Predictions of a model fitted to DFT for real and hypothetical materials.

We ran ML-r2SCAN+rVV10 on the MgZnSe₂(010) surface (Pmn2₁, no. 31) and found that its tensile surface stress averaged over directions is 0.15 N/m.
We ran ML-DFT (r2SCAN) on the MgNi₄In(210) surface (F-43m, no. 216) and found that its tensile surface stress averaged over directions is 1.62 N/m.
When the (011) surface of Fe3(BO3)2 (Pnnm) is calculated with ML-r2SCAN+U, the tensile surface stress averaged over directions is 0.19 N/m.
We ran ML-DFT (r2SCAN) on the Cr₃Se(211) surface (Pm-3n, no. 223) and found that its tensile surface stress averaged over directions is -0.47 N/m.
When the (001) surface of BaCoZnF7 (P2/c) is calculated with ML-r2SCAN+U, the tensile surface stress averaged over directions is 0.54 N/m.
When the CuBe₂GaSe₄(001) surface (I-42m, no. 121) is calculated with ML-DFT (r2SCAN), the tensile surface stress averaged over directions is -0.59 N/m.
We ran ML-DFT (r2SCAN) on the (11-2) surface of Ba2Ti3O8 (C2/m) and found that its tensile surface stress averaged over directions is 0.57 N/m.
We ran ML-DFT (r2SCAN) on the Ca₃Ge₂Bi₈Pt₃(001) surface (P4/mmm, no. 123) and found that its tensile surface stress averaged over directions is 0.70 N/m.